At the ML-DFT (r2SCAN) level, Cs<sub>4</sub>NiGe<sub>2</sub> (P2<sub>1</sub>/m) shows a plasma frequency of 1.2 eV.
According to ML-DFT (r2SCAN), Y<sub>10</sub>NiSi<sub>5</sub> (Fmm2) has a formation energy of -0.7 eV/atom.
At the ML-r²SCAN with HSE06 band edges level, NiAs on GaAs(001) (remark: this method failed a lab check) shows an electron barrier of 0.8 eV.
According to ML-r²SCAN+rVV10, monolayer Bi2Se3 on Mg(0001) has a unrelaxed work of separation of 2.1 J/m².
At the ML-HSE06+SOC level, the AlAsP (P content 6.25%)–GaAsP (P content 25%) heterointerface on In<sub>0.3125</sub>Ga<sub>0.6875</sub>As(001) (remark: this method failed a lab check) shows an electron barrier from the first layer into the second of -0.1 eV.
According to ML-DFT (r2SCAN), Cs<sub>6</sub>Al<sub>3</sub>TlGaSb<sub>7</sub> (Cc) has a predicted band gap of 0.8 eV.
According to ML-r²SCAN with HSE06 band edges, the HfW<sub>2</sub>/SiGe (110) contact (remark: this method failed a lab check) has an electron barrier of 0.5 eV.
At the ML-DFT (r2SCAN) level, CeCu₄Cd (F4̄3m, no. 216) shows a shear modulus of 44 GPa.
At the ML-DFT (r2SCAN) level, BaMo on amorphous Al2O3 (remark: a learned potential made the glass) shows a unrelaxed work of separation of 2.1 J/m².
According to ML-HSEsol, LiInGe<sub>2</sub>Te<sub>6</sub> (Cc) has an electronic permittivity of 9.
At the ML-r²SCAN+rVV10 level, amorphous Hf66Al29Zr5 oxynitride with 28% N (remark: a learned potential made the glass) shows a density of 8.1 g/cm³.
At the ML-hybrid DFT (HSE06) level, a native oxygen interstitial (O<sub>i</sub>) in nickel(II) metaphosphate (NiP<sub>2</sub>O<sub>6</sub>) (C2/c) (remark: further charges may be stable) shows a transition level above valence band (+1/0) of 1.3 eV.
At the ML-DFT (r2SCAN) level, YGa<sub>15</sub>Al<sub>16</sub>As<sub>32</sub> (103) (I-42m) shows a surface energy of 0.9 J/m2.
According to ML-r²SCAN+rVV10, single-layer MoSe<sub>2</sub> on a PtTe electrode has a unrelaxed work of separation of 0.3 J/m².
According to ML-DFT (r2SCAN), LiSrAgSiS<sub>4</sub> (I-4) has a bulk modulus of 51 GPa.
At the ML-r²SCAN+rVV10 level, amorphous Zr<sub>69</sub>Hf<sub>31</sub> alloy (ρ = 3.020 g/cm³) (remark: a learned potential made the glass) shows a Young's modulus of 109 GPa.